Machine-learning estimates, not calculations

| compound | theory | remark | result |
|---|---|---|---|
| Pm-3m VRh3(100) on Pmmn RuB2(001) | surrogate r2SCAN+rVV10 | - | ideal work of separation (W_sep) 4.8 J/m2 |
| Pnma PdGe(011)/Fm3̄m PaN(111) junction | surrogate r2SCAN+rVV10 | - | ideal work of separation (W_sep) 3.48 J/m2 |
| Im3̄m V(110)/P4/mbm Mo₃B₂(201) junction | surrogate r2SCAN+rVV10 | - | ideal work of separation (W_sep) 5.89 J/m2 |
| Fm3̄m Rh(100)/Fm3̄m DyH₂(111) junction | surrogate r2SCAN+rVV10 | - | ideal work of separation (W_sep) 3.43 J/m2 |
| P6/mmm ThNi₂(0001)/P6̄m2 WN(101̄2) junction | surrogate r2SCAN+rVV10 | - | ideal work of separation (W_sep) 4.78 J/m2 |
| P6₃/mmc MoSe₂(0001)/Fm3̄m NaCl(100) junction | surrogate r2SCAN+rVV10 | - | ideal work of separation (W_sep) 0.26 J/m2 |
| Sn(100) on top of Y₂Si₂O₇(111) | surrogate r2SCAN+rVV10 | this method failed a lab check: a work of adhesion's change between two substrates | separation work 0.54 J/m2 |
| Pm3̄m ScPt(110)/P6₃/mmc TaS₂(0001) junction | surrogate r2SCAN+rVV10 | - | ideal work of separation (W_sep) 1.97 J/m2 |
| Pna21 LiB3O5(100) on F-43m GaSb(110) | surrogate r2SCAN+rVV10 | - | ideal work of separation (W_sep) 0.48 J/m2 |
| Na(110) on top of ZrC(110) | surrogate r2SCAN+rVV10 | this method has passed no lab check, and failed one on pairs that react | separation work 1.42 J/m2 |
| Pm3̄m ScAl₃(100)/P6₃/mmc K₃As(0001) junction | surrogate r2SCAN+rVV10 | this method failed a lab check: work of separation | ideal work of separation (W_sep) 0.58 J/m2 |
| Fm3̄m Co₂FeAl(100)/P4̄m2 Si₃Ge(110) [diamond structure (100)] junction | surrogate r2SCAN+rVV10 | this method failed a lab check: work of separation | ideal work of separation (W_sep) 4.11 J/m2 |
| Pm3̄m MgAu(110)/Cmcm Zr₃AlN(010) junction | surrogate r2SCAN+rVV10 | - | ideal work of separation (W_sep) 3 J/m2 |
| P6/mmm ScB₂(101̄1)/I4/mmm TaNi₂(112) junction | surrogate r2SCAN+rVV10 | - | ideal work of separation (W_sep) 4.26 J/m2 |
| Sc(0001) on top of polar orthorhombic hafnia-structured ZrO₂(110) | surrogate r2SCAN+rVV10 | this method failed a lab check: a work of adhesion's change between two substrates | separation work 2.38 J/m2 |
| P6₃/mmc Ru(0001)/Pnma LaYO₃(110) junction | surrogate r2SCAN+rVV10 | this method failed a lab check: work of separation | ideal work of separation (W_sep) 1.35 J/m2 |
| Cmcm NiB(010)/P2₁/c XeF₃(111̄) junction | surrogate r2SCAN+rVV10 | this method failed a lab check: work of separation | ideal work of separation (W_sep) 2.8 J/m2 |
| Pm3̄m YAg(111)/P6₃/mmc Ti₃AlC₂(0001) junction | surrogate r2SCAN+rVV10 | - | ideal work of separation (W_sep) 2.96 J/m2 |
| Fe(110) on ReB2(11−20) (rhenium diboride structure) | surrogate r2SCAN+rVV10 | this method has passed no lab check, and failed one on pairs that react | separation work 4.84 J/m2 |
| Im-3m Ta(110) on Pnma La2TiO5(001) | surrogate r2SCAN+rVV10 | this method failed a lab check: work of separation | ideal work of separation (W_sep) 2 J/m2 |
| Pm3̄m LaSn₃(110)/Fm3̄m Ir₂P(110) junction | surrogate r2SCAN+rVV10 | - | ideal work of separation (W_sep) 2.78 J/m2 |
| I4̄2d MgGeP₂(100)/Fdd2 TiP₂S₆(100) junction | surrogate r2SCAN+rVV10 | - | ideal work of separation (W_sep) 0.58 J/m2 |
| P6/mmm LaZn5(0001) on I4/mmm In(001) | surrogate r2SCAN+rVV10 | - | ideal work of separation (W_sep) 1.83 J/m2 |
| P3̄1c Ti₆O(0001)/C2/c Ta₆S(001) junction | surrogate r2SCAN+rVV10 | - | ideal work of separation (W_sep) 4.4 J/m2 |